Machine-learning estimates, not calculations

At the surrogate r2SCAN level, interstitial Si [-2] in WSe2 in P63/mmc (bulk 2H) shows a migration barrier of 1.19 eV.
At the surrogate HSE06 level, the Mg-on-Zr substitution next to a single Ta atom replacing Hf in Hf0.5Zr0.5O2 in hafnia's polar orthorhombic form, with Hf and Zr in alternate (001) planes shows a pair binding energy (Mg_Zr(-2) + Ta_Hf(-3) → Mg_Zr–Ta_Hf(-5)) of -0.63 eV.
At the ML-HSE06 level, the nearest-neighbour pair of a single Ga atom replacing Hf and Ti on the Hf sublattice in hafnon, HfSiO4 shows a binding energy for E_F pinned at the conduction band's bottom of -1.59 eV.
According to estimated r2SCAN, interstitial Pd with charge +1 in BN (hexagonal) has a migration enthalpy of 0.18 eV.